Estimates, from a fitted model

Columns: ML-estimated lattice contribution to the thermal conductivity [W/mK]; ML-estimated highest optical phonon frequency [cm-1]; ML-estimated coefficient of thermal conductivity [W/(m K)]; ML-estimated shear modulus [GPa]; ML-estimated average volume per atom [Å³]
As<sub>7</sub>Co<sub>12</sub>Sr<sub>2</sub> [No. 176] | 3.65 308 2.01 59 14.34
Ge<sub>3</sub>K<sub>2</sub>P<sub>3</sub> | 2.72 400 3.29 18 25.6
NiPZn | 3.79 343 21.5 50 13.51
Cd<sub>2</sub>Eu<sub>4</sub>HoN<sub>5</sub> | 2.69 475 2.88 51 17.95
Ag<sub>0.92</sub>InZn<sub>0.08</sub>Se<sub>2</sub> | 0.420 224 0.78 14 26.9
Ce<sub>0.89</sub>Fe<sub>3.95</sub>Sb<sub>12.02</sub>Rh<sub>0.05</sub> | 1.51 259 1.90 59 22.2
Cu3SnAs7 [P21/m] | 2.59 264 2.29 36 20.5